BaGaAs2 (space group I4/mmm) by ML-r2SCAN+rVV10 => elastic stiffness constant C13 27 GPa
Co5Ag4Ir (space group P4/mmm) by ML-r2SCAN => elastic stiffness constant C13 120 GPa
Ca6Cd2Sn2TeS9 (space group P1) by ML-r2SCAN => elastic stiffness constant C13 34 GPa
Sc6Ni4Ge3P3N2 (space group P-62m) by ML-r2SCAN => elastic stiffness constant C13 84 GPa